Machine-learning estimates for materials that may not exist.

Calculations on LiNbO3 (lithium metaniobate) (Cmcm) with ML-r2SCAN yield an electron effective mass of 0.59 m0.

With ML-r2SCAN, we obtain for amorphous Fe77Co21Si2 (remark: a learned potential made the glass) a ρ of 7.79 g cm⁻³.

Calculations on amorphous Si0.67Mg0.33O1.02N0.44 with ML-r2SCAN (remark: a learned potential made the glass) yield an ε(0) of 7.49.

Calculations on the (1 1 0) facet of BiNbO4 (bismuth orthoniobate) (I41/amd) (from the bulk band edges) with ML-HSE06 yield an ionization potential of 8.09 eV.